Output of a DFT surrogate for possibly hypothetical materials (not calculations).

With ML-r2SCAN+rVV10, we obtain for AlNi4Bi12 (Im-3) an estimated band-gap energy of 0.00 eV.

Calculations on Fe2MnBP2F15 (#60) with ML-r2SCAN+U yield an estimated band-gap energy of 3.14 eV.

Calculations on LaSnSe (P4/nmm) with ML-DFT-r2SCAN yield an estimated band-gap energy of 0.00 eV.

Calculations on PtMgLiSi (#216) with ML-DFT-r2SCAN yield an estimated band-gap energy of 0.00 eV.